Q: What does ML-HSE06 with spin-orbit coupling where it matters, over all directions give for SrCa₂Sb₂ (P3̄m1, #164)?
A: The mean electron mass is 0.58 m_e.

Task: estimate the ML-r²SCAN+rVV10 result for LiTcO4·3H2O (P63mc).
Answer: mean electron mass 11.6 m_e

Q: What does ML-r²SCAN+rVV10 give for Li₂Ca₃SnSe₃O₁₂ (Pc, #7)?
A: The mean electron mass is 1.76 m_e.

Task: estimate the ML-r²SCAN+rVV10 result for Ba₆P₂S₃ (C2/m, #12).
Answer: mean electron mass 0.54 m_e

Q: What does ML-r²SCAN+rVV10 give for Ce₃At₄I₂F₃ (P6₃/mmc, #194)?
A: The mean electron mass is 21.0 m_e.

Q: What does ML-r2SCAN give for Na₄Li₂U₃O₆F₁₂ (P1̄, #2)?
A: The mean electron mass is 48 m_e.

Q: What does ML-r2SCAN give for NaCdZn₂H₇ (Imma, #74)?
A: The mean electron mass is 0.42 m_e.

Q: What does ML-r2SCAN give for NaAg₂RbCl₆ (P1, #1)?
A: The mean electron mass is 1.79 m_e.

Q: What does ML-r2SCAN give for KAg2ZnF5 (Immm)?
A: The mean electron mass is 0.52 m_e.

Q: What does ML-r²SCAN+rVV10 give for KAgLaCl₅ (C2/c, #15)?
A: The mean electron mass is 5.4 m_e.

Task: estimate the ML-r2SCAN result for BeS (P6₃mc, #186).
Answer: mean electron mass 0.44 m_e

Q: What does ML-r2SCAN give for Cd₈Sn₄Ge₄AsP₁₅ (P1, #1)?
A: The mean electron mass is 0.097 m_e.